Estimates, from a fitted model

For each compound: ML-estimated Young modulus [GPa]; ML-estimated volume modulus [GPa]; ML-estimated total thermal conductivity [W/(m K)]; ML-estimated ΔH_f [eV/atom]; ML-estimated volume per atom [Å³]
Li₂P₇Pd₁₂ | 100, 139, 12.1, -0.58, 14.64
LiO₁₅P₅Sr₂ | 78, 59, 1.62, -2.8, 12.80
BaH₇Na₂O₈Ta | 51, 36.3, 1.02, -1.8, 10.75
Ti₀.₁₃W₀.₈₇C | 594, 382, 38.1, -0.27, 10.43
Re₀.₆I₀.₄ | 66, 51, 6.8, 0.05, 23.3
Ta₀.₆₈W₀.₃₂C | 500, 361, 30.1, -0.53, 10.74
Mn₁.₆Sb₀.₄O₄ (space group No. 136) | 260, 206, 12.2, -1.8, 9.89
Bi₂O₆Sr₂Zn | 90, 73, 1.21, -2.0, 16.04
Ta₆.₇Ti₁.₃O₀.₀₂ | 170, 177, 20.5, -0.02, 18.04
Bi₄Te₂.₉₉Se₀.₀₁ | 49, 41.3, 0.77, -0.16, 34.1
B₇Gd₃K₉Li₃O₂₁ | 67, 60, 1.66, -2.7, 13.83
Ag₂Se₀.₉₄S₀.₀₆ | 33, 63, 0.273, -0.12, 20.3
NdPt₄ | 200, 181, 20.2, -0.69, 18.05
GdNdO₅Zr | 180, 138, 1.91, -3.8, 14.32
Y2Zr2O7 | 230, 167, 2.21, -3.8, 13.08
BaSnS3 (space group Pnma) | 69, 55, 1.05, -1.4, 24.6
Mg₂Ti | 80, 59, 23.8, -0.01, 20.6
Si₂.₀₁Cr₀.₉₉ (space group No. 194) | 360, 170, 12.2, -0.28, 11.95
Bi₂Eu₂HfMg | 67, 43.8, 1.38, -0.77, 29.6
Ta₀.₁₁Ti₀.₆₅V₀.₂₃₇₆P₀.₀₀₂₄C | 470, 258, 20.7, -0.9, 10.19
SiNi₁.₉₄Mo₀.₀₆ | 200, 191, 15.9, -0.49, 11.17
O₃Tb | 130, 114, 3.38, -2.5, 12.19
RuSbZr | 160, 148, 9.3, -0.72, 19.63
Ti₁.₈Mo₁.₂Al₁.₁C₁.₈ | 300, 183, 22.2, -0.65, 12.58
N0.9975P0.0025 | 3.0, 2.20, 1.68, 0.06, 21.2
Co₂EuI₆ | 19, 15.4, 0.90, -0.80, 35.8
In6H | 25, 36.9, 37.8, 0.04, 24.0
Ti₂.₅₅W₀.₄₅ | 130, 118, 13.4, 0.00, 17.13
Nb₀.₁Co₀.₉C | 330, 264, 13.1, 0.03, 8.75
Fe₂.₄₁Co₁.₅₉N | 160, 184, 15.4, -0.09, 10.69
Fe₃.₀₁Ge₀.₉₉As₀.₉₅ | 150, 128, 4.83, -0.15, 13.16
AgNa₇S₄ | 40, 30.4, 1.82, -1.1, 23.2